compound & space group & system & theory & remark & result \\
\hline
Cs2KSbTe3 & Pnma & - & ML-r2SCAN+rVV10 & - & bulk modulus 12 GPa \\
orthorhombic SrCN$_2$ & Pnma & vacancy-mediated Sr self-diffusion, ion charge: 2, path: the easiest & ML-r2SCAN on a learned potential's paths & - & migration barrier 1.1 eV \\
LaIr$_2$/SiGe(001) interface & - & - & ML-r²SCAN & - & interface energy -0.1 J/m² \\
trigonal nickel zinc arsenide (Ni$_2$Zn$_3$As) & P-3m1 & - & ML-r²SCAN & - & shear modulus 31 GPa \\
orthorhombic Al$_3$PSe$_3$ & Pmm2 & (110) surface, from the bulk band edges & ML-r²SCAN & - & ionization energy 5.9 eV \\
Cr4Al & I4/m & (210) surface & ML-r²SCAN & - & surface energy 2.5 J/m2 \\
hexagonal zirconium tungsten sulfide (ZrW$_7$S$_{16}$) & P-6m2 & - & ML-HSE06+D3 & - & formation energy -1.0 eV/atom \\
Si$_{0.77}$Sr$_{0.16}$Te$_{0.07}$O$_{1.84}$ glass & - & - & ML-r2SCAN with HSE06's shift & a learned potential made the glass; this method failed a lab check & predicted Tauc gap 5.3 eV \\
ScH2 on Si(110), with segregated Sb & - & - & ML-r²SCAN & - & interface energy 0.8 J/m² \\
Sc2TiFeAu8 & P-42m & - & ML-r²SCAN & - & predicted band gap 0.0 eV \\
non-crystalline B$_{17}$Co$_{51}$Ni$_{14}$Ta$_{18}$ & - & - & ML-r²SCAN & a learned potential made the glass; the modulus is about 15% above a fully relaxed glass's & Young's modulus 181 GPa \\
IrV/ZrO$_2$ stack & - & - & ML-r²SCAN & a learned potential made the glass & unrelaxed work of separation 3.3 J/m² \\